1. GeHg2BS4 in I-4: ML-r2SCAN ε_ion 11
2. AgBiTiS4 in Imma: ML-r2SCAN ε_ion 55
3. Mn₂(PO₄)(OH) in Pnnm: ML-r2SCAN+U and HSE06 ε_ion 5
4. P₄IrAuSe₆S₆ in P1̄: ML-r2SCAN and r2SCAN+rVV10 ε_ion 1.4
5. BaNaAs in P6₃/mmc: ML-r2SCAN and r2SCAN+rVV10 ε_ion 13
6. NiGa(SO4)2 in C2/m: ML-r2SCAN ε_ion 4.6
7. Ni₂SnO₅ in C2/m: ML-r2SCAN+U and HSE06 ε_ion 5
8. Ga₄GeO₈ in C2/m: ML-r2SCAN ε_ion 7